| Crystal | Symmetry | System | Functional | Remark | Result |
|---|---|---|---|---|---|
| a-Al$_{0.56}$Si$_{0.44}$O$_{1.167}$N$_{0.369}$ | - | - | ML-hybrid DFT (HSE06) | a learned potential made the glass | predicted gap with tail states 4.48 eV |
| Sb$_{2}$B$_{3}$N$_{3}$TeI | R32 | - | ML-DFT (r2SCAN) | - | ε$_{∞}$ (r2SCAN) 7.60 |
| C$_{28}$H$_{28}$CuN$_{2}$O$_{8}$ | P$\bar{1}$ | (112)-oriented surface | ML-r²SCAN+rVV10 | - | IP 5.50 eV |
| Be$_{0.7}$Sr$_{0.3}$O deposited on 4H-SiC | - | - | ML-r²SCAN with hybrid band edges | a learned potential made the glass; this method failed a lab check | electron injection barrier 0.84 eV |
| Cu$_{3}$NiSr$_{2}$Ge$_{4}$ | P$\bar{4}$m2 | - | ML-DFT (r2SCAN) | - | formation energy -0.37 eV/atom |
| Al$_{2}$FeSc$_{3}$ | Cmmm | - | ML-DFT (r2SCAN) | - | shear modulus G 46.9 GPa |
| Ge$_{2}$PtO$_{4}$ | Pbam | neutral O vacancy, O-rich | ML-r²SCAN+rVV10 | - | E$_{f}$ 3.16 eV |
| V$_{2}$Nb$_{7}$Ta$_{14}$Y$_{14}$C$_{36}$ | R3m | - | ML-DFT (r2SCAN) | - | shear modulus G 168 GPa |
| La$_{8}$Sr$_{4}$Sb$_{3}$As$_{3}$O$_{4}$ | Imm2 | - | ML-DFT (r2SCAN) | - | K$_{0}$ 62 GPa |
| ordered GaAs$_{0.25}$P$_{0.75}$ | P$\bar{4}$3m | neutral P vacancy, P-rich | ML-r²SCAN+rVV10 | - | E$_{f}$ 4.07 eV |
| TlCuSe2 | I-42d | (103) surface | ML-r²SCAN+rVV10 | - | specific surface energy 0.50 J/m^2 |
| InGaSb (In content 93.75%)/In$_{0.75}$Al$_{0.25}$As$_{0.125}$Sb$_{0.875}$ interface, strained to In$_{0.8125}$Ga$_{0.1875}$Sb (001) | - | - | ML-HSE06 + SOC | this method failed a lab check | VBO (first layer relative to the second layer) 0.14 eV |
| a-Si$_{0.75}$Y$_{0.17}$Ca$_{0.08}$O$_{0.393}$N$_{0.962}$ | - | - | ML-r²SCAN+rVV10 | a learned potential made the glass | E 163 GPa |
| FeCo$_{2}$Ga/SiGe(110) metal-semiconductor junction | - | - | ML-r²SCAN with HSE06 band edges | this method failed a lab check | n-type barrier height 0.63 eV |
| InCd$_{2}$CuS$_{4}$ | I$\bar{4}$ | - | ML-r²SCAN+rVV10 | - | effective mass (holes) 1.14 m_0 |
| CaTlNaBr$_{4}$ | Imma | - | ML-r²SCAN+rVV10 | - | electron effective mass 0.81 m_0 |